Learned estimates of DFT results.

With ML-r2SCAN, we obtain for triclinic K2Na2Si9S20 (space group P-1, no. 2) an electron effective mass of 1.4 electron masses.

Calculations on orthorhombic NaGaOSe (space group Pmc2_1, no. 26) with ML-r2SCAN yield an electron effective mass of 0.27 electron masses.